Surrogate-model predictions

Calculations on Pm-3m MgAu(111) with a Pnma Ir2Si(001) overlayer with estimated r2SCAN+rVV10 yield a W_sep of 3.06 J/m². Calculations on Pm-3m YbIn(110) on R-3c LaCuO3(11-20) with estimated r2SCAN+rVV10 yield a W_sep of 3.85 J/m². Calculations on F-43m CdSe(100) with a F-43m TmNiSb(100) overlayer with estimated r2SCAN+rVV10 yield a W_sep of 1.76 J/m². With estimated r2SCAN+rVV10, we obtain for Fm-3m LiCl(100) with a Fm-3m TaN(100) overlayer (remark: this method failed a lab check: work of separation) a W_sep of 0.67 J/m². Calculations on I41/amd CaCrO4(101) with a P4/mmm TiAlN2(001) [rock salt (100)] overlayer with estimated r2SCAN+rVV10 (remark: this method failed a lab check: work of separation) yield a W_sep of 2.5 J/m². Calculations on Cmcm CaSO4(001) with a R3m InSe(0001) overlayer with estimated r2SCAN+rVV10 yield a W_sep of 0.23 J/m². Calculations on the HfO2(110) (polar orthorhombic hafnia structure)–Ag(111) interface with estimated r2SCAN+rVV10 (remark: this method failed a lab check: a work of adhesion's change between two substrates) yield a W_sep of 1 J/m². Calculations on R-3m Sr2NBr(0001) with an Im-3m Nb(110) overlayer with estimated r2SCAN+rVV10 (remark: this method failed a lab check: work of separation) yield a W_sep of 0.68 J/m². Calculations on P41212 TeO2(110) with an I41/a CaMoO4(112) overlayer with estimated r2SCAN+rVV10 yield a W_sep of 0.66 J/m². With estimated r2SCAN+rVV10, we obtain for I-43d Bi4Si3O12(100) with a P-6m2 NbN(10-10) overlayer (remark: this method failed a lab check: work of separation) a W_sep of 0.91 J/m². With estimated r2SCAN+rVV10, we obtain for Pnnm RuAs2(101) with a Fm-3m KCl(100) overlayer a W_sep of 0.36 J/m². With estimated r2SCAN+rVV10, we obtain for Pnma YAlO3(001) with a C2/m In2Si2O7(010) overlayer a W_sep of 1.78 J/m². Calculations on P6/mmm BaAg5(10-10) with a R-3m Bi4Se3(0001) overlayer with estimated r2SCAN+rVV10 yield a W_sep of 1.35 J/m². With estimated r2SCAN+rVV10, we obtain for P63/mmc Sr(0001) on Fddd TiSi2(001) a W_sep of 1.7 J/m². With estimated r2SCAN+rVV10, we obtain for P3121 Se(10-10) with a P-6m2 WC(11-20) overlayer (remark: this method failed a lab check: work of separation) a W_sep of 2.81 J/m². Calculations on P63/mmc Co(10-11) on Fm-3m Pt(110) with estimated r2SCAN+rVV10 yield a W_sep of 4.34 J/m².